CdS (0001) covered by Zr5Si3 was studied in ML-r2SCAN with HSE06 band edges (remark: this method failed a lab check), where its Schottky barrier Φn equals -0.34 eV.
4H-SiC (000-1) covered by Zr2Si was studied in ML-r2SCAN with HSE06 band edges (remark: this method failed a lab check), where its Schottky barrier Φn equals 1.38 eV.
Within ML-r2SCAN with HSE06 band edges, Ga2AsSb (001) covered by W5Si3 (remark: this method failed a lab check) is found to have a Schottky barrier Φn of 0.16 eV.
GaN (0001) covered by MoNi4 was studied in ML-r2SCAN with HSE06 band edges (remark: this method failed a lab check), where its Schottky barrier Φn equals 1.17 eV.
Within ML-r2SCAN with HSE06 band edges, c-BN (001) covered by CaSi (remark: this method failed a lab check) is found to have a Schottky barrier Φn of 2.84 eV.
ZnO (000-1) covered by ScCu was studied in ML-r2SCAN with HSE06 band edges (remark: this method failed a lab check), where its Schottky barrier Φn equals -0.18 eV.
Within ML-r2SCAN with HSE06 band edges, H-terminated diamond (100) covered by VZn3 (remark: this method failed a lab check) is found to have a Schottky barrier Φn of 4.91 eV.
YAg on Ge(110) was studied in ML-r2SCAN with HSE06 band edges (remark: this method failed a lab check), where its Schottky barrier Φn equals 0.51 eV.
Within ML-r2SCAN with HSE06 band edges, O-terminated diamond (100) covered by Ti3Ga (remark: this method failed a lab check) is found to have a Schottky barrier Φn of 2.86 eV.
Within ML-r2SCAN with HSE06 band edges, Li on 3C-SiC(110) (remark: this method failed a lab check) is found to have a Schottky barrier Φn of 0.72 eV.
Within ML-r2SCAN with HSE06 band edges, PdCu3 on AlGaSb2(001) (remark: this method failed a lab check) is found to have a Schottky barrier Φn of 0.47 eV.
β-Ga2O3 (001) covered by Ni2B was studied in ML-r2SCAN with HSE06 band edges (remark: this method failed a lab check), where its Schottky barrier Φn equals 0.57 eV.